Estimates for ideal, clean interfaces

{"formula": "Cu2HgSiTe4 (001) with a NbFeSb (100) overlayer", "xc": "estimated r2SCAN+rVV10", "work of separation W_sep [J m-2]": 2.26}
{"formula": "Ba2Bi2O5 (100) with a cubic TaN (100) overlayer", "xc": "estimated r2SCAN+rVV10", "remark": "this method failed a lab check: work of separation", "work of separation W_sep [J m-2]": 1.36}
{"formula": "In (101) with a MgCu2 (111) overlayer", "xc": "estimated r2SCAN+rVV10", "work of separation W_sep [J m-2]": 2.03}
{"formula": "Co3O4 (100) with a WC (10-10) overlayer", "xc": "estimated r2SCAN+rVV10", "remark": "this method failed a lab check: work of separation", "work of separation W_sep [J m-2]": 3.01}
{"formula": "Ni (100) with a PdCu3 (111) overlayer", "xc": "estimated r2SCAN+rVV10", "work of separation W_sep [J m-2]": 3.81}
{"formula": "AgMg (110) deposited on monazite-structured LaPO4 (010)", "xc": "estimated r2SCAN+rVV10", "remark": "this method failed a lab check: a work of adhesion's change between two substrates", "work of separation W_sep [J m-2]": 0.57}
{"formula": "AuZn (100) with a Ta2Ni (110) overlayer", "xc": "estimated r2SCAN+rVV10", "work of separation W_sep [J m-2]": 3.89}
{"formula": "Ba3Nb2O8 (0001) with a Ni3Ge (111) overlayer", "xc": "estimated r2SCAN+rVV10", "remark": "this method failed a lab check: work of separation", "work of separation W_sep [J m-2]": 0.45}
{"formula": "HoTl (100) with an A15 W (110) overlayer", "xc": "estimated r2SCAN+rVV10", "work of separation W_sep [J m-2]": 3.86}
{"formula": "SiO2 (100) [I-42d] with a TiRu (100) overlayer", "xc": "estimated r2SCAN+rVV10", "remark": "this method failed a lab check: work of separation", "work of separation W_sep [J m-2]": 3.03}
{"formula": "NdOCl (001) with a Li3NbO4 (100) overlayer", "xc": "estimated r2SCAN+rVV10", "work of separation W_sep [J m-2]": 0.33}
{"formula": "Pm-3m RuAl(111) on Pm-3m SrTl(110)", "xc": "estimated r2SCAN+rVV10", "work of separation W_sep [J m-2]": 2.64}
{"formula": "Cmcm Fe3Al2Si4(010) on I4/mcm TiSb2(110)", "xc": "estimated r2SCAN+rVV10", "work of separation W_sep [J m-2]": 2.28}
{"formula": "ZnTe (110) with an YF3 (010) overlayer", "xc": "estimated r2SCAN+rVV10", "work of separation W_sep [J m-2]": 0.27}
{"formula": "YNi2 (100) with a Sr2Ru3O10 (10-1) overlayer", "xc": "estimated r2SCAN+rVV10", "work of separation W_sep [J m-2]": 3.88}
{"formula": "Ba3SiO5 (110) with a ScAlN2 (100) [wurtzite (11-20)] overlayer", "xc": "estimated r2SCAN+rVV10", "work of separation W_sep [J m-2]": 2.04}
{"formula": "La2TiO5 (100) with a TiIr3 (110) overlayer", "xc": "estimated r2SCAN+rVV10", "remark": "this method failed a lab check: work of separation", "work of separation W_sep [J m-2]": 2.44}
{"formula": "InS (010) with a CdTe (110) overlayer", "xc": "estimated r2SCAN+rVV10", "work of separation W_sep [J m-2]": 0.48}
{"formula": "CaZnF4 (001) with a Cs (110) overlayer", "xc": "estimated r2SCAN+rVV10", "remark": "this method failed a lab check: work of separation", "work of separation W_sep [J m-2]": 0.51}
{"formula": "Sr3BiN (110) with a W5Si3 (101) overlayer", "xc": "estimated r2SCAN+rVV10", "remark": "this method failed a lab check: work of separation", "work of separation W_sep [J m-2]": 1.43}
{"formula": "Pm-3n V3Sb(100) on P-6m2 MoP(10-10)", "xc": "estimated r2SCAN+rVV10", "work of separation W_sep [J m-2]": 3.55}
{"formula": "Pbam Ru5Si3(110) on P-3m1 Ge2As2Te5(0001)", "xc": "estimated r2SCAN+rVV10", "remark": "this method failed a lab check: work of separation", "work of separation W_sep [J m-2]": 2.07}
{"formula": "MgAl2C2 (0001) with a Mg3Sb2 (0001) overlayer", "xc": "estimated r2SCAN+rVV10", "work of separation W_sep [J m-2]": 1.06}
{"formula": "Co (0001) deposited on FeSi-structured CoSi (110)", "xc": "estimated r2SCAN+rVV10", "remark": "this method has passed no lab check, and failed one on pairs that react", "work of separation W_sep [J m-2]": 3.6}